Surrogate-model predictions for known or invented materials (not first-principles results)

Na2CuInP2 (Ibam)
functional: ML-DFT (r2SCAN)
effective mass (holes): 0.5 m_0

a-Sr0.8Nb0.2O1.3/Ge
functional: ML-r²SCAN with hybrid band edges
remark: a learned potential made the glass; this method failed a lab check
conduction band offset (CBO, barrier for electrons): 2.1 eV

Fm-3m NaBr(100) on I4/mmm La2O2Te(103), fit 2
functional: ML-r²SCAN+rVV10
remark: this method failed a lab check
work of separation per unit area: 0.5 J/m²

Al(100)/SrY2O4(001)
functional: ML-r²SCAN+rVV10
remark: this method failed a lab check
work of separation per unit area: 1.2 J/m²